1. RuO$_{2}$(110) contact to 1L-HfSe$_{2}$: ML-r2SCAN+rVV10 W$_{ad}$ (unrelaxed) 0.32 J/m^2
2. Y(0001) contact to 1L-BiOI: ML-r2SCAN+rVV10 W$_{ad}$ (unrelaxed) 1.30 J/m^2
3. monolayer MoS2 on Zn(10-10): ML-r2SCAN+rVV10 W$_{ad}$ (unrelaxed) 0.43 J/m^2
4. Hf(0001) contact to 1L-SnO: ML-r2SCAN+rVV10 W$_{ad}$ (unrelaxed) 1.58 J/m^2